Predictions of a model fitted to DFT for real and hypothetical materials (not simulated directly).

Compound & Theory & Remark & Mean cation coordination number \\
\hline
amorphous Si75Sc20Bi5 oxide & ML-r²SCAN+rVV10 & a learned potential made the glass & 4.25 \\
a-Si-Sr-O-N (cation ratio Si:Sr = 83:17, N/(N+O) = 0.23) & ML-r²SCAN+rVV10 & a learned potential made the glass & 4.45 \\
a-Si-Ge-O-N (cation ratio Si:Ge = 93:7, N/(N+O) = 0.4) & ML-r²SCAN+rVV10 & a learned potential made the glass & 4.01 \\
a-Si$_{0.46}$Ti$_{0.34}$Nb$_{0.2}$O$_{x}$ & ML-r²SCAN+rVV10 & a learned potential made the glass & 4.59 \\
a-Al-O-N (N/(N+O) = 0.35) & ML-r²SCAN+rVV10 & a learned potential made the glass & 4.28 \\
a-Si-Nb-O-N (cation ratio Si:Nb = 76:24, N/(N+O) = 0.23) & ML-r²SCAN+rVV10 & a learned potential made the glass & 4.27 \\
a-La$_{0.72}$Ta$_{0.15}$Lu$_{0.13}$O$_{x}$ & ML-r²SCAN+rVV10 & a learned potential made the glass & 6.48 \\
a-Hf$_{0.66}$Ba$_{0.34}$O$_{x}$ & ML-r²SCAN+rVV10 & a learned potential made the glass & 6.39 \\
a-YHfO$_{x}$ (Y:Hf = 94:6) & ML-r²SCAN+rVV10 & a learned potential made the glass & 6.08 \\
a-TiBaO$_{x}$ (Ti:Ba = 91:9) & ML-r²SCAN+rVV10 & a learned potential made the glass & 6.01 \\
a-Ta$_{0.45}$Ti$_{0.42}$Al$_{0.13}$O$_{x}$ & ML-r²SCAN+rVV10 & a learned potential made the glass & 5.44 \\
amorphous Si62Sr38 oxynitride with 50% N & ML-r²SCAN+rVV10 & a learned potential made the glass & 5.02 \\